Approximate values from a learned model for materials that may not exist (not simulated directly)

[ML-HSE06] indium(III) selenide (Cc), lithium interstitial (Li_{i}) (remark: further charges may be stable): transition level above valence band (+1/0) = 1.5 eV
[ML-r2SCAN with HSE06 band edges] MgS (Fm-3m), Pt on Mg's site (remark: further charges may be stable): transition level above valence band (+1/0) = 1.2 eV
[ML-HSE06] MgCO3 (R-3c), interstitial Mg (remark: further charges may be stable): transition level above valence band (+1/0) = 5.0 eV
[ML-HSE06] GaAlAs2 (I-42d), native aluminum interstitial (Al_{i}) (remark: further charges may be stable): transition level above valence band (+1/0) = 2.0 eV
[ML-HSE06] InCd2NaS4 (I-42m), fluorine-on-sulfur substitution (FS) (remark: further charges may be stable): transition level above valence band (+1/0) = 2.1 eV
[ML-HSE06] Ba2GaNbO6 (Fm-3m), dysprosium-on-barium substitution (DyBa) (remark: further charges may be stable; 4f levels left out): transition level above valence band (+1/0) = 4.1 eV
[ML-r2SCAN with HSE06 band edges] calcium tetrafluoroborate (Pnma), vacancy on the boron sublattice (VB) (remark: further charges may be stable): transition level above valence band (+1/0) = 2.5 eV
[ML-r2SCAN with HSE06 band edges] lutetium oxyorthosilicate (C2/c), magnesium-on-lutetium substitution (MgLu) (remark: further charges may be stable): transition level above valence band (+1/0) = 0.7 eV
[ML-HSE06] Zn3BeSe4 (P-43m), dysprosium-on-zinc substitution (DyZn) (remark: further charges may be stable; 4f levels left out): transition level above valence band (+1/0) = 2.9 eV
[ML-r2SCAN with HSE06 band edges] nickel(II) sulfide (P42/mmc), praseodymium-on-nickel substitution (PrNi) (remark: further charges may be stable; 4f levels left out): transition level above valence band (+1/0) = 1.3 eV
[ML-HSE06] Mg2ZnO3 (P-3m1), cobalt-on-zinc substitution (CoZn) (remark: further charges may be stable): transition level above valence band (+1/0) = 1.4 eV
[ML-r2SCAN+rVV10 with HSE06 band edges] tellurium dioxide (Pbca), hydrogen interstitial (H_{i}) (remark: further charges may be stable): transition level above valence band (+1/0) = 2.7 eV
[ML-r2SCAN with HSE06 band edges] bismuth(III) oxide (Cmc21), vacancy on the bismuth sublattice (VBi) (remark: further charges may be stable): transition level above valence band (+1/0) = 1.0 eV
[ML-HSE06] Ag2Zn3F8 (C2/m), aluminum-on-zinc substitution (AlZn) (remark: further charges may be stable): transition level above valence band (+1/0) = 3.6 eV
[ML-HSE06] AgZn2GaTe4 (I-42m), gallium-on-zinc antisite defect (GaZn) (remark: further charges may be stable): transition level above valence band (+1/0) = 1.6 eV
[ML-HSE06] Ca2MgAs2 (Cmc21), yttrium-on-calcium substitution (YCa) (remark: further charges may be stable): transition level above valence band (+1/0) = 1.9 eV
[ML-HSE06] HgZnS2 (Pmn21), lanthanum-on-mercury substitution (LaHg) (remark: further charges may be stable): transition level above valence band (+1/0) = 1.5 eV
[ML-HSE06] Pr2(CN2)3 (C2/m), titanium-on-carbon substitution (TiC) (remark: further charges may be stable; 4f levels left out): transition level above valence band (+1/0) = 0.9 eV
[ML-r2SCAN+rVV10 with HSE06 band edges] BaMg5Bi4 (P-3m1), chromium-on-magnesium substitution (CrMg) (remark: further charges may be stable): transition level above valence band (+1/0) = 0.0 eV
[ML-HSE06] MgBeSe2 (Pna21), magnesium-on-selenium antisite defect (MgSe) (remark: further charges may be stable): transition level above valence band (+1/0) = 2.7 eV
[ML-r2SCAN+rVV10 with HSE06 band edges] SbAsO3 (P21/c), fluorine-on-oxygen substitution (FO) (remark: further charges may be stable): transition level above valence band (+1/0) = 2.7 eV
[ML-r2SCAN with HSE06 band edges] GeO2 (Pbcn), Ge vacancy (remark: further charges may be stable): transition level above valence band (+1/0) = 1.5 eV
[ML-HSE06] CsNaTe (P4/nmm), La on Cs's site (remark: further charges may be stable): transition level above valence band (+1/0) = 2.8 eV
[ML-DD-RSH-CAM] Ba3(BO3)As (P63/mmc), beryllium-on-boron substitution (BeB) (remark: further charges may be stable): transition level above valence band (+1/0) = 0.1 eV